# Neural-network predictions

## La2Y6AsIr10 [P63/mcm]
ML-r2SCAN+rVV10 results
L*: 78.7

## Hf3CuRu2 [Cmmm]
ML-r²SCAN results
P-wave velocity VP: 4.68 km s⁻¹

## Ge2MnI6 [P-31m]
ML-r2SCAN+U+rVV10 shifted to the HSE06 gap results
refractive-index anisotropy at 589 nm: 0.160

## B5MoRe3O16 [P-1]
ML-r2SCAN+U results
pressure derivative of the band gap: -6 meV/GPa